Q: What does ML-r2SCAN with HSE06 band edges give for a zinc-on-antimony antisite (ZnSb) in AcZnSbO₅ (space group C2/c, monoclinic) (defect formation energy minimized over growth conditions) (remark: further charges may be stable)?
A: The defect formation energy E^f for a mid-gap Fermi level is 3.78 eV.

Task: estimate the ML-r2SCAN result for a neutral vacant chromium site (VCr) in Cd₇Cr₂₂S₄₀ (space group C2, monoclinic) (Cr-rich limit).
Answer: energy of formation 3.58 eV